Estimated by a model fitted to DFT

HfO2 (Pca21), Cd on Hf's site next to Te on O's site by surrogate DFT-HSE06 => association energy (energy cost of separating the pair) for Cd_Hf^{2-} + Te_O^{4+} -> (Cd_Hf-Te_O)^{2+} 3.02 eV
beta-gallium oxide, lithium interstitial neighboring a vanadium interstitial by ML-DFT-HSE06 => association energy (energy cost of separating the pair) for E_F = E_v + E_g/2 -0.58 eV
alpha-alumina, aluminum-site calcium neighboring aluminum-site iron by ML-predicted DFT-HSE06 => association energy (energy cost of separating the pair) for Ca_Al^{-} + Fe_Al^{-} -> (Ca_Al-Fe_Al)^{2-} -0.31 eV
wurtzite aluminum nitride, aluminum-site barium neighboring aluminum-site gallium by surrogate DFT-HSE06 => association energy (energy cost of separating the pair) for E_F = E_v + E_g/2 0.01 eV
4H-silicon carbide (P6_3mc), carbon-site cadmium neighboring a vacant silicon site by surrogate DFT-HSE06 => association energy (energy cost of separating the pair) for Cd_C^{-} + Va_Si^{-} -> (Cd_C-Va_Si)^{2-} 3.98 eV
diamond-cubic Ge (Fd-3m), Ga on Ge's site next to interstitial Mn by ML-DFT-HSE06 => association energy (energy cost of separating the pair) for Ga_Ge^{-} + Mn_i^{2+} -> (Ga_Ge-Mn_i)^{+} 0.83 eV
2H-tungsten disulfide, lithium interstitial neighboring a nitrogen interstitial by ML-estimated DFT-HSE06 => association energy (energy cost of separating the pair) for neutral pair from neutral constituents 1.75 eV
α-quartz SiO2 (P3221), interstitial N next to interstitial Na by ML-estimated DFT-HSE06 => association energy (energy cost of separating the pair) for N_i^{+} + Na_i^{+} -> (N_i-Na_i)^{2+} -1.13 eV
wurtzite gallium nitride (P6_3mc), nitrogen antisite on the gallium site neighboring gallium-site tungsten by ML-estimated DFT-HSE06 => association energy (energy cost of separating the pair) for n-type limit, E_F = E_c 1.66 eV
hexagonal La2O3 (P-3m1), Cl on O's site next to interstitial C by estimated DFT-HSE06 => association energy (energy cost of separating the pair) for Cl_O^{+} + C_i^{2-} -> (Cl_O-C_i)^{-} 0.62 eV
B4 zinc oxide, zinc-site nickel neighboring zinc-site silicon by estimated DFT-HSE06 => association energy (energy cost of separating the pair) for Ni_Zn^{0} + Si_Zn^{2+} -> (Ni_Zn-Si_Zn)^{2+} -0.08 eV
HZO (Pc), zirconium-site lanthanum neighboring hafnium-site zinc, compositionally ordered alloy by surrogate DFT-HSE06 => association energy (energy cost of separating the pair) for La_Zr^{0} + Zn_Hf^{+} -> (La_Zr-Zn_Hf)^{+} 1.19 eV